Dy2ZnO4 (Pnma) / ML-hybrid DFT (HSE06) / ε∞: 3.53
KCs3Te2O8 (P-3m1) / ML-r2SCANh / ε∞: 2.53
Sr6Y2Ti4O17 (P63/mmc) / ML-hybrid DFT (HSE06) / ε∞: 3.80
BaFe3P3O12 (Imma) / ML-r2SCAN+U and HSE06 / ε∞: 3.27
NaGa2Si2C2N3 (P1) / ML-DFT (r2SCAN) / r2SCAN high-frequency relative permittivity: 5.09
Al4BaTe3S6 (Ibca) / ML-r2SCAN and r2SCAN+rVV10 / ε∞: 6.42
Bi2ScO4Cl (P4/mmm) / ML-DFT (r2SCAN) / r2SCAN high-frequency relative permittivity: 5.34
MgK6O4 (P6_3mc) / ML-DFT (r2SCAN) / r2SCAN high-frequency relative permittivity: 2.91
BiRbKBr2Cl2O2 (P-1) / ML-r2SCAN+rVV10 and HSE06 / ε∞: 3.05
Hg2NiF6 (P-3) / ML-hybrid DFT (HSE06) / ε∞: 3.06
PtAu2O5 (P-1) / ML-hybrid DFT (HSE06) / ε∞: 6.88
C10H18MgN12O6 (P-1) / ML-DFT (r2SCAN) / ε∞: 2.62
Hg2CuInNb4S14 (I-42m) / ML-DFT (r2SCAN) / r2SCAN high-frequency relative permittivity: 8.7
TiAlLaO5 (Cmc2_1) / ML-r2SCAN+U and HSE06 / ε∞: 4.12
AlGe2C2N (P3m1) / ML-DFT (r2SCAN) / r2SCAN high-frequency relative permittivity: 6.47
Al2CaS4 (R-3c) / ML-hybrid DFT (HSE06) / ε∞: 4.15